# Values estimated by a neural network for possibly hypothetical materials (not simulated directly)

* Cr3ReTc [#166], (11-20) face: ML-r2SCAN surface energy γ 2.98 J m⁻²
* BeTi4N3 [#63], (111) face: ML-r2SCAN surface energy γ 1.98 J m⁻²
* Ni8Au [#139], (110) face: ML-r2SCAN surface energy γ 1.96 J m⁻²
* La2NiCu2 [C2/m], (101) surface: ML-r2SCAN surface energy γ 0.89 J m⁻²
* Co2TaSi [#194], (10-10) face: ML-r2SCAN surface energy γ 2.70 J m⁻²
* BeGa4P4Se [#31], (010) face: ML-r2SCAN surface energy γ 0.67 J m⁻²
* La(SeO3)Br [Pnma], (011) surface: ML-r²SCAN+rVV10 surface energy γ 0.50 J m⁻²
* Nb2AuGa [#123], (104) face: ML-r2SCAN surface energy γ 1.84 J m⁻²
* Fr6V3NiS8O3 [Pnma], (201) surface: ML-r²SCAN+U surface energy γ 0.18 J m⁻²
* CePaC2 [R-3m], (10-14) surface: ML-r2SCAN surface energy γ 1.00 J m⁻²
* EuSnP [#129], (001) face: ML-r²SCAN+rVV10 surface energy γ 0.66 J m⁻²
* Y2PdGa [#51], (001) face: ML-r2SCAN surface energy γ 1.06 J m⁻²
* TlIn3Ga4N8 [#81], (101) face: ML-r2SCAN surface energy γ 1.77 J m⁻²
* SrW4C4 [#118], (102) face: ML-r2SCAN surface energy γ 1.91 J m⁻²
* Ca2RhTiTaO8 [#5], (101) face: ML-r2SCAN surface energy γ 1.22 J m⁻²
* HfZrI8 [#128], (101) face: ML-r2SCAN surface energy γ 0.05 J m⁻²
* TlH3Br4 [#167], (10-10) face: ML-r²SCAN+rVV10 surface energy γ 0.16 J m⁻²
* Rb2SiSb2 [#72], (121) face: ML-r2SCAN surface energy γ 0.19 J m⁻²
* YSc2Zr2N5 [#12], (20-1) face: ML-r2SCAN surface energy γ 1.41 J m⁻²
* Hg3In4Se [R-3m], (01-12) surface: ML-r²SCAN+rVV10 surface energy γ 0.53 J m⁻²
* CaZrS3 [#62], (010) face: ML-r2SCAN surface energy γ 0.69 J m⁻²
* SbVO4 [#88], (114) face: ML-r²SCAN+rVV10 surface energy γ 0.50 J m⁻²
* PtMnCr4Se8 [#2], (001) face: ML-r2SCAN surface energy γ 0.51 J m⁻²
* La2MnIrN4 [P4/mmm], (112) surface: ML-r2SCAN surface energy γ 1.13 J m⁻²